Rough figures, taken from calculations and perturbed at random.

Approximate r2SCAN energy to transfer the dopant from the GaAs interior to the interface for the AlAs/GaAs(001) heterojunction with an interfacial Bi_As defect (0.78×10¹⁴ per cm²): about 0.03 eV.
Density functional theory with approximate r2SCAN puts the energy to transfer the dopant from the GaAs interior to the interface for C in place of As at the interface of Al0.25Ga0.75As on GaAs(001) (0.78×10¹⁴ per cm²) at about -0.19 eV.
For a substitutional Se impurity (As or P site) at the In0.5Ga0.5P/GaAs(001) interface (0.78×10¹⁴ per cm²), the approximate r2SCAN energy to transfer the dopant from the GaAs interior to the interface is -0.16 eV.
Turning to Zn in place of Ga or In at the interface of In0.25Ga0.75N on GaN(0001) (2.85×10¹⁴ per cm²), the approximate HSE06 energy to transfer the dopant from the In0.25Ga0.75N interior to the interface amounts to 0.07 eV.
If you need the energy change on moving the impurity from bulk silicon to the interface for the Ge/Si(110) heterostructure with an interfacial Ge or Si atom replaced by Pb (1.59×10¹⁴ per cm²), approximate HSE06 gives about -0.03 eV.
For the AlN/GaN(0001) heterojunction with an interfacial Te_N defect (2.85×10¹⁴ per cm²), approximate HSE06 gives the energy to transfer the dopant from the AlN interior to the interface as -1.11 eV.
[approximate HSE06] The energy to transfer the dopant from the Si0.25Ge0.75 interior to the interface for selenium replacing germanium or silicon at the interface between the Ge layer and the Si0.25Ge0.75(001) substrate (1.59×10¹⁴ per cm²) (remark: the alloy is an ordered stand-in) is about -0.1 eV.
The energy to transfer the dopant from the Si0.5Ge0.5 interior to the interface obtained with approximate r2SCAN for P_Ge or P_Si at the Si0.5Ge0.5/Si(110) interface (1.19×10¹⁴ per cm²) (remark: the alloy is an ordered stand-in) is -0.04 eV.
The approximate r2SCAN result for the energy to transfer the dopant from the InP interior to the interface of a substitutional N impurity (As or P site) at the In0.5Ga0.5As/InP(001) interface (0.72×10¹⁴ per cm²) is 0.03 eV.
